Surrogate-model predictions for known or invented materials (not simulated directly).

compound  symmetry  method  formation energy per atom [eV/atom]
Ca₅Mg₂Ga  #55  ML-r2SCAN  -0.14